Machine-learning estimates, not calculations

ML-estimated r2SCAN+rVV10 run on δ-Ni₂Si(001)/TaN(11-20) (P-6m2) junction finished: work of interfacial separation = 4.2 J/m^2
ML-estimated r2SCAN+rVV10 run on orthorhombic CaTiO₃(010)/trigonal CaI₂(0001) junction finished: work of interfacial separation = 0.3 J/m^2
ML-estimated r2SCAN+rVV10 run on cubic ScPt(111)/hexagonal Ru(10-11) junction finished: work of interfacial separation = 3.8 J/m^2
ML-estimated r2SCAN+rVV10 run on cubic NaCl(100)/zinc-blende BeTe(110) junction finished: work of interfacial separation = 0.2 J/m^2
ML-estimated r2SCAN+rVV10 run on tetragonal CoSn₂(100)/tetragonal Sn(110) junction finished: work of interfacial separation = 1.3 J/m^2
ML-estimated r2SCAN+rVV10 run on I-42d CuInTe2(110) on Im-3 IrAs3(110) finished: work of interfacial separation = 1.4 J/m^2
ML-estimated r2SCAN+rVV10 run on Pm-3m LaMg(100) on Pnnm CrB4(100) finished: work of interfacial separation = 4 J/m^2
ML-estimated r2SCAN+rVV10 run on cubic RuAl(100)/cubic LaRu₂(110) junction finished: work of interfacial separation = 5 J/m^2
ML-estimated r2SCAN+rVV10 run on α-MoGe₂(101)/trigonal Ac₂O₃(0001) junction (remark: this method failed a lab check: work of separation) finished: work of interfacial separation = 1.5 J/m^2
ML-estimated r2SCAN+rVV10 run on hexagonal Hf(0001)/tetragonal Ga₂Te₅(101) junction (remark: this method failed a lab check: work of separation) finished: work of interfacial separation = 2.9 J/m^2
ML-estimated r2SCAN+rVV10 run on Pm-3m TmTl(110) on Pmc21 AlInN2(100) [wurtzite (11-20)] (remark: this method failed a lab check: work of separation) finished: work of interfacial separation = 2.3 J/m^2
ML-estimated r2SCAN+rVV10 run on cubic TiPtSn(110)/orthorhombic La₃TaO₇(001) junction finished: work of interfacial separation = 1.7 J/m^2
ML-estimated r2SCAN+rVV10 run on P-4m2 CdZnTe2(100) [zincblende (110)] on I-42m Cu2CdGeTe4(103) finished: work of interfacial separation = 0.4 J/m^2
ML-estimated r2SCAN+rVV10 run on P6/mmm NbB2(10-11) on P6/mmm YGa2(10-11) finished: work of interfacial separation = 2.2 J/m^2
ML-estimated r2SCAN+rVV10 run on hexagonal Dy(0001)/zircon-type HfSiO₄(101) junction (remark: this method failed a lab check: work of separation) finished: work of interfacial separation = 2.1 J/m^2
ML-estimated r2SCAN+rVV10 run on TiSi₂(001) (Fddd)/β-YSF(0001) junction (remark: this method failed a lab check: work of separation) finished: work of interfacial separation = 0.9 J/m^2
ML-estimated r2SCAN+rVV10 run on orthorhombic Sr₂PdO₃(001)/cubic K₂PtCl₆(111) junction finished: work of interfacial separation = 0.6 J/m^2
ML-estimated r2SCAN+rVV10 run on Pnma Ni3B(001) on P63/mmc ZrNi3(10-10) finished: work of interfacial separation = 4.4 J/m^2
ML-estimated r2SCAN+rVV10 run on tetragonal Ta₅Ge₃(101)/orthorhombic RbO(011) junction (remark: this method failed a lab check: work of separation) finished: work of interfacial separation = 0.8 J/m^2
ML-estimated r2SCAN+rVV10 run on cubic Fe(100)/orthorhombic InS(100) junction (remark: this method failed a lab check: work of separation) finished: work of interfacial separation = 2.1 J/m^2
ML-estimated r2SCAN+rVV10 run on cubic ZrO₂(111)/tetragonal HfO₂(001) junction finished: work of interfacial separation = 1.4 J/m^2
ML-estimated r2SCAN+rVV10 run on orthorhombic CuTe(001)/tetragonal CaMoO₄(101) junction (remark: this method failed a lab check: work of separation) finished: work of interfacial separation = 0.3 J/m^2
ML-estimated r2SCAN+rVV10 run on Fm-3m Al(111) on R-3c GaF3(10-14) (remark: this method failed a lab check: work of separation) finished: work of interfacial separation = 1.1 J/m^2
ML-estimated r2SCAN+rVV10 run on cubic SrTe(100)/tetragonal BaS₃(001) junction finished: work of interfacial separation = 0.4 J/m^2